Surrogate-model predictions

interface between Na(110) and Sn-terminated SrSnO₃(010) by ML-predicted r2SCAN+rVV10 (remark: this method failed a lab check: a work of adhesion's change between two substrates) → work of interfacial separation per unit area 1.83 J/m²
interface between CuPd(110) and Sc₂Si₂O₇(110) by ML-predicted r2SCAN+rVV10 (remark: this method failed a lab check: a work of adhesion's change between two substrates) → work of interfacial separation per unit area 0.96 J/m²
CsCl-type TbZn(110) on a cubic Ho₂O₃(110) substrate by ML-predicted r2SCAN+rVV10 (remark: this method failed a lab check: work of separation) → interface separation energy 2.13 J/m²
Ta(110) on Y2O3(110) (bixbyite structure) by ML-predicted r2SCAN+rVV10 (remark: this method failed a lab check: a work of adhesion's change between two substrates) → work of interfacial separation per unit area 1.82 J/m²